Surrogate-model predictions

Task: estimate the ML-estimated HSE06 result for interstitial S, q = +2 in wurtzite BeO.
Answer: energy barrier for diffusion (excluding formation) 1.92 eV

Q: What does surrogate HSE06 give for a chlorine atom occupying an oxygen site next to interstitial nitrogen in alpha-Al2O3 [R-3c] (remark: shallow levels aren't counted)?
A: The ε(0/-2) − E_V is 7.92 eV.

Q: What does estimated HSE06 give for N in interstitial configuration [+1] in CdTe [F-43m] (zinc-blende)?
A: The migration barrier is 0.93 eV.

Task: estimate the surrogate HSE06 result for Au on Ge's site next to C on Ge's site in diamond-cubic Ge.
Answer: defect-pair binding energy for Au_Ge(-1) + C_Ge(0) → Au_Ge–C_Ge(-1) 0.28 eV

Task: estimate the ML-estimated r2SCAN result for migration of interstitial manganese in C [Fd-3m] (diamond-cubic, charge +2).
Answer: kinetic barrier to long-range diffusion 2.03 eV

Task: estimate the ML-estimated HSE06 result for the nearest-neighbour pair of substitutional Mg on the Si site and B on the C sublattice in 4H-SiC.
Answer: binding energy of the neutral pair 1.4 eV

Q: What does ML-HSE06 give for an I_O substitution beside an Al_Ga substitution in InGaZnO4 [P2/m] (an ordered alloy)?
A: The pair binding energy (Al_Ga(0) + I_O(+2) → Al_Ga–I_O(+2)) is 0.15 eV.

Q: What does estimated HSE06 give for interstitial Fe next to interstitial Li in m-ZrO2 (remark: shallow levels aren't counted)?
A: The position of the +1/-1 level above the VBM is 4.88 eV.

Task: estimate the ML-predicted HSE06 result for Ag on the Hf site paired with W in place of one Hf atom in polar orthorhombic HfO2 [Pca21] (remark: shallow levels aren't counted).
Answer: transition level for +3/+2 relative to the VBM 0.25 eV

Task: estimate the ML-estimated HSE06 result for substitutional As on the In sublattice paired with a Sn atom occupying an In site in zinc-blende InP.
Answer: fixed-charge binding energy (q = +1) 0.14 eV

Task: estimate the ML-estimated HSE06 result for a complex of the Ga monovacancy and an extra O atom between lattice sites at nearest-neighbour separation in beta-Ga2O3 (remark: shallow levels aren't counted).
Answer: transition level above valence band (+2/+1) 1.04 eV

Q: What does ML-estimated HSE06 give for Li occupying one Ge site in the first coordination shell of substitutional Mg on the Ge site in rutile GeO2?
A: The association energy for Li_Ge(-2) + Mg_Ge(-2) → Li_Ge–Mg_Ge(-4) is -0.94 eV.